Estimates, from a fitted model

Columns: ML-estimated Youngs modulus [GPa]; ML-estimated enthalpy of formation [eV/atom]
YSr$_2$NbW$_2$O$_{12}$: 120 -2.97
niobium molybdenum carbide Nb$_2$MoC$_3$: 480 -0.52
GaAgGeTe$_4$: 43 -0.23
Sr$_{0.1}$Ta$_{0.9}$W intermetallic: 240 -0.01
nickel carbide Ni$_2$C: 190 0.07
Fe$_{0.94}$Ni$_{0.06}$ intermetallic: 190 0.01
Ag$_2$Se$_{0.98}$O$_{0.02}$: 37 -0.13
Sc0.18Ta0.82B2: 545 -0.77